Estimated by a model fitted to DFT

1. cubic C(111)/rhombohedral RbLuS2(10-14) stack: ML-estimated r²SCAN+rVV10 ideal work of separation (W_sep) 1.46 J/m^2
2. B2 TbMg(110)/MoSi2-type TaNi2(110) stack: ML-estimated r²SCAN+rVV10 ideal work of separation (W_sep) 3.18 J/m^2
3. P63/mcm Zr5Al3C(0001) on R-3m RbErS2(0001): ML-estimated r²SCAN+rVV10 (remark: this method failed a lab check: work of separation) ideal work of separation (W_sep) 0.9 J/m^2
4. orthorhombic PtSi(011)/tetragonal TaO2(110) stack: ML-estimated r²SCAN+rVV10 ideal work of separation (W_sep) 1.62 J/m^2
5. hexagonal ScB2(0001)/cubic ScPd3(111) stack: ML-estimated r²SCAN+rVV10 ideal work of separation (W_sep) 4.53 J/m^2
6. I41/amd YSi2(001) on Pbam Bi2Al4O9(100): ML-estimated r²SCAN+rVV10 (remark: this method failed a lab check: work of separation) ideal work of separation (W_sep) 0.32 J/m^2
7. tetragonal TiGa3(001)/rhombohedral RbTbS2(10-11) stack: ML-estimated r²SCAN+rVV10 (remark: this method failed a lab check: work of separation) ideal work of separation (W_sep) 0.84 J/m^2
8. bcc Cr(100)/cubic InSb(100) stack: ML-estimated r²SCAN+rVV10 (remark: this method failed a lab check: work of separation) ideal work of separation (W_sep) 1.99 J/m^2
9. orthorhombic BiTi8O7(010)/orthorhombic SrCaGe(101) stack: ML-estimated r²SCAN+rVV10 (remark: this method failed a lab check: work of separation) ideal work of separation (W_sep) 1.17 J/m^2
10. Sc(0001) on HfSiO4(101) (zircon structure): ML-estimated r²SCAN+rVV10 (remark: this method failed a lab check: a work of adhesion's change between two substrates) separation work 2.04 J/m^2
11. pyrochlore Bi2Ir2O7(111)/trigonal Ho2O2Se(0001) stack: ML-estimated r²SCAN+rVV10 (remark: this method failed a lab check: work of separation) ideal work of separation (W_sep) 2.12 J/m^2
12. Pm-3n Mo3Ga(111) on Pnma Pt2Ge3(100): ML-estimated r²SCAN+rVV10 ideal work of separation (W_sep) 4.16 J/m^2
13. B27-TiB(001)/cubic Ta3Al2C(100) stack: ML-estimated r²SCAN+rVV10 ideal work of separation (W_sep) 4.61 J/m^2
14. bcc Mo(111)/rhombohedral BaTiF6(10-10) stack: ML-estimated r²SCAN+rVV10 (remark: this method failed a lab check: work of separation) ideal work of separation (W_sep) 0.74 J/m^2
15. Pm-3m FeCo(110) on P-3m1 NiTe2(0001): ML-estimated r²SCAN+rVV10 ideal work of separation (W_sep) 2.11 J/m^2
16. Pnma NiGe(001) on Fm-3m CaSe(100): ML-estimated r²SCAN+rVV10 (remark: this method failed a lab check: work of separation) ideal work of separation (W_sep) 0.64 J/m^2
17. Pnma GeSe(100) on P42/mnm ZnSb2O6(100): ML-estimated r²SCAN+rVV10 ideal work of separation (W_sep) 0.48 J/m^2
18. orthorhombic NiSi(011)/orthorhombic Cu3Ge(001) stack: ML-estimated r²SCAN+rVV10 ideal work of separation (W_sep) 2.51 J/m^2
19. cubic ZrRu(100)/tetragonal Zr9S2(001) stack: ML-estimated r²SCAN+rVV10 ideal work of separation (W_sep) 5.19 J/m^2
20. orthorhombic SrSnO3(001)/perovskite NdGaO3(001) stack: ML-estimated r²SCAN+rVV10 ideal work of separation (W_sep) 3.09 J/m^2
21. cuprite Cu2O(111)/InSe(0001) [P6_3/mmc] stack: ML-estimated r²SCAN+rVV10 ideal work of separation (W_sep) 0.61 J/m^2
22. Fm-3m NdSe(100) on P42/mnm TaO2(100): ML-estimated r²SCAN+rVV10 ideal work of separation (W_sep) 1.33 J/m^2
23. cubic CuBr(110)/tetragonal CdGeAs2(100) stack: ML-estimated r²SCAN+rVV10 ideal work of separation (W_sep) 0.34 J/m^2
24. cubic Ca(110)/hexagonal Pt2Si3(0001) stack: ML-estimated r²SCAN+rVV10 ideal work of separation (W_sep) 2.61 J/m^2
25. I4/mmm ZrAl3(001) on Pm-3m RbAu(100): ML-estimated r²SCAN+rVV10 (remark: this method failed a lab check: work of separation) ideal work of separation (W_sep) 1.72 J/m^2
26. tetragonal Hf3Te2(001)/α-CdP2(010) stack: ML-estimated r²SCAN+rVV10 (remark: this method failed a lab check: work of separation) ideal work of separation (W_sep) 0.34 J/m^2
27. Fd-3m Bi2Ir2O7(111) on Fm-3m PbS(111): ML-estimated r²SCAN+rVV10 (remark: this method failed a lab check: work of separation) ideal work of separation (W_sep) 0.67 J/m^2
28. La(111) in contact with KBr(110) (rock salt type): ML-estimated r²SCAN+rVV10 (remark: this method failed a lab check: a work of adhesion's change between two substrates) separation work 0.54 J/m^2
29. hexagonal Ti2GaC(0001)/bcc Ra(110) stack: ML-estimated r²SCAN+rVV10 ideal work of separation (W_sep) 1.66 J/m^2
30. hexagonal Zr(10-11)/hexagonal ZnS(10-10) stack: ML-estimated r²SCAN+rVV10 (remark: this method failed a lab check: work of separation) ideal work of separation (W_sep) 2.12 J/m^2
31. TiN(001) on LiCl(001) (rock salt structure): ML-estimated r²SCAN+rVV10 (remark: this method failed a lab check: a work of adhesion's change between two substrates) separation work 0.4 J/m^2
32. orthorhombic AgCuS(100)/rhombohedral KYS2(0001) stack: ML-estimated r²SCAN+rVV10 ideal work of separation (W_sep) 0.58 J/m^2